Approximate values from a learned model for possibly hypothetical materials:

At the ML-r2SCAN+rVV10 with HSE06 band edges level, a tin dopant on a bismuth site (Sn<sub>Bi</sub>) in smirnite (Bi<sub>2</sub>O<sub>5</sub>Te) (growth conditions most conducive to defect formation) (remark: further charges may be stable) shows a formation energy for E<sub>F</sub> in the middle of the band gap of 1.4 eV.